crystal, functional, volumetric mass density [g/cc]
amorphous Y0.68Si0.32O1.66, an ML model of a learned potential, 4.42
non-crystalline Ge24Si7S69 (at.%), an ML model of a learned potential, 2.15
non-crystalline (Sc2O3)0.538(TiO2)0.338(SiO2)0.123, an ML model of a learned potential, 3.86
amorphous Y52As42Al6 oxynitride with 8% N, an ML model of a learned potential, 4.63
non-crystalline (SiO2)0.857(Ta2O5)0.12(Sc2O3)0.023, an ML model of a learned potential, 3.25
non-crystalline As44Sb17Te15Se24 (at.%), an ML model of a learned potential, 5.02
non-crystalline (SrO)0.4(SiO2)0.37(TiO2)0.23, an ML model of a learned potential, 3.67
amorphous Ga90Sc10 oxide, an ML model of a learned potential, 4.24
amorphous Ge63Al37 oxynitride with 35% N, an ML model of a learned potential, 3.66
amorphous Al42Si38La20 oxide, an ML model of a learned potential, 3.42
non-crystalline Ge24Si17Sb26S33 (at.%), an ML model of a learned potential, 3.75
amorphous Mg55Al36As9 oxide, an ML model of a learned potential, 3.04
non-crystalline Ge23As15Te28Se34 (at.%), an ML model of a learned potential, 4.65
non-crystalline Si0.76La0.19Ta0.05O1.31N0.414, an ML model of a learned potential, 3.64
non-crystalline (La2O3)0.316(SiO2)0.529(Sc2O3)0.103(Al2O3)0.051, an ML model of a learned potential, 4.54
non-crystalline As27Te42Se31 (at.%), an ML model of a learned potential, 5.00
amorphous Ta52Ga48 oxynitride with 40% N, an ML model of a learned potential, 6.09
non-crystalline (GeO2)0.936(Ta2O5)0.064, an ML model of a learned potential, 3.65
non-crystalline Ge20Si5Te75 (at.%), an ML model of a learned potential, 5.19
non-crystalline Ga11S89 (at.%), an ML model of a learned potential, 2.24
non-crystalline Si33Sb18S49 (at.%), an ML model of a learned potential, 2.49
non-crystalline Ge12As38Sb8Te6S36 (at.%), an ML model of a learned potential, 3.89
amorphous Ge17Sb16Si10Ga57, an ML model of a learned potential, 4.91
amorphous Sb70Sc25Y5 oxide, an ML model of a learned potential, 4.37
non-crystalline Si0.98Sc0.02O1.144N0.564, an ML model of a learned potential, 2.58
amorphous As26Si17Ge7Te20S30, an ML model of a learned potential, 3.45
non-crystalline Si20As29Te20Se31 (at.%), an ML model of a learned potential, 3.97
amorphous La42Si40Ti9Al9 oxide, an ML model of a learned potential, 4.36
amorphous Si55Al45 oxynitride with 39% N, an ML model of a learned potential, 2.80
non-crystalline (Al2O3)0.454(MgO)0.338(La2O3)0.085(SiO2)0.123, an ML model of a learned potential, 3.37
non-crystalline Ge4Si12As26Se58 (at.%), an ML model of a learned potential, 3.77
non-crystalline Ge23Sb21S56 (at.%), an ML model of a learned potential, 3.62